Rough figures, taken from calculations and perturbed at random.

Note that the approximate PBE0 binding energy (positive if they attract) (Ga_Al(0) + Ti_Al(+1) → Ga_Al–Ti_Al(+1)) for a pair made of a Ga atom occupying an Al lattice site and a Ti atom occupying an Al lattice site (GaAl–TiAl) in AlN is about 0.55 eV.
The approximate r²SCAN data give the solute-vacancy binding energy (positive if they attract) for Cu-vacancy-assisted migration of Cu-site Si in Cu as 0.1 eV.
Note on the fluorine interstitial at the interface between In0.5Al0.5As and the InP(001) substrate (0.72×10¹⁴ cm⁻²): segregation energy (from the interior of In0.5Al0.5As) with approximate r²SCAN is 0.03 eV.
The approximate r²SCAN result for the migration barrier (in all three dimensions) of Ti_i migration in GaAs (q = +1, unpaired electrons: 3) is 1.71 eV.
In this work, the metastable transition level below conduction band (+5/+4) for a pair made of a C atom occupying an O lattice site and a Fe atom occupying a Ga lattice site (CO–FeGa) in monoclinic Ga2O3 (remark: the host may rearrange around C_O–Fe_Ga(+5); C_O–Fe_Ga(+5) may not be converged) at the approximate HSE level is about 1.3 eV.
Q: What is the approximate r²SCAN shift of the band offsets (Al0.25Ga0.75As less GaAs) for Bi replacing As at the interface between Al0.25Ga0.75As and the GaAs(001) substrate (0.78×10¹⁴ cm⁻²)? A: 0.02 eV.
The migration barrier (along [0 0 1]) that approximate r²SCAN assigns to C_i migration in YF3 (Pnma, orthorhombic, q = -2, unpaired electrons: 2) is 0.99 eV.
